Values estimated by a neural network for real and hypothetical materials (not first-principles results)

Rb2P2S6 in Cc
functional: ML-r2SCAN+rVV10
vibrational free energy (1000 K): -381 meV/atom

ordered Mg0.5Zn0.5S0.5Se0.5 in #160
functional: ML-r2SCAN+rVV10
vibrational free energy (1000 K): -358 meV/atom

Gd2H3Cl in #164
functional: ML-r2SCAN
vibrational free energy (1000 K): -180 meV/atom

BaAuScSe2S in #63
functional: ML-r2SCAN+rVV10
vibrational free energy (1000 K): -463 meV/atom